Predictions of a model fitted to DFT for possibly hypothetical materials:

Calculations on RbSr2Sb5O14 [P-31m] with ML-r²SCAN yield a hole mass of 3.09 m_e.

With ML-r²SCAN, we obtain for PuNb2O8 [C2/m] a hole mass of 5.4 m_e.